Estimates for ideal, clean interfaces

- antiperovskite K3AuO(100) on a tetragonal Na2HgO2(001) substrate: surrogate r2SCAN+rVV10 work of interfacial separation 0.3 J/m^2
- tetragonal Nb3B2(100) on a hexagonal CdS(10-10) substrate: surrogate r2SCAN+rVV10 (remark: this method failed a lab check: work of separation) work of interfacial separation 2.2 J/m^2
- hexagonal SrPd5(10-10) on a tetragonal GeO2(101) substrate: surrogate r2SCAN+rVV10 (remark: this method failed a lab check: work of separation) work of interfacial separation 2 J/m^2
- bcc Cr(100) on a tetragonal TiAl(110) substrate: surrogate r2SCAN+rVV10 work of interfacial separation 3.8 J/m^2
- fluorite-type NiSi2(111) on a cubic PbTe(110) substrate: surrogate r2SCAN+rVV10 (remark: this method failed a lab check: work of separation) work of interfacial separation 0.9 J/m^2
- tetragonal Sn(101) on a tetragonal HgI2(001) substrate: surrogate r2SCAN+rVV10 (remark: this method failed a lab check: work of separation) work of interfacial separation 0.3 J/m^2
- Rh(111)/Ta2C(01−11): surrogate r2SCAN+rVV10 (remark: this method has passed no lab check, and failed one on pairs that react) work of separation (WoS) 5 J/m^2
- marcasite-type NiSb2(010) on a bcc W(100) substrate: surrogate r2SCAN+rVV10 work of interfacial separation 3.2 J/m^2
- Al(111)/OsO2(101): surrogate r2SCAN+rVV10 (remark: this method has passed no lab check, and failed one on pairs that react) work of separation (WoS) 3.3 J/m^2
- Mn5Si3-type Y5Si3(10-10) on an orthorhombic Ca2SnO4(010) substrate: surrogate r2SCAN+rVV10 (remark: this method failed a lab check: work of separation) work of interfacial separation 3.7 J/m^2
- cubic YMg(100) on a sodalite-type Ca4Al6O13(100) substrate: surrogate r2SCAN+rVV10 (remark: this method failed a lab check: work of separation) work of interfacial separation 1.6 J/m^2
- wurtzite CuI(10-10) on a cubic Y2Ti2O7(100) substrate: surrogate r2SCAN+rVV10 work of interfacial separation 0.6 J/m^2